Estimated by a model fitted to DFT

[surrogate HSE06] polar orthorhombic HfO2 (Pca21), Ca_Hf substitutional defect and P at a site normally held by Hf side by side (remark: shallow levels aren't counted): transition level for -1/-3 relative to the VBM = 4.57 eV